formula; symmetry; functional; result
BeGaRhSe4; P2_1/m; ML-r²SCAN; formation energy -0.65 eV/atom
Ta6Pd16Ge7; Fm-3m; ML-r²SCAN; bulk resistivity at room temperature 135 μΩ·cm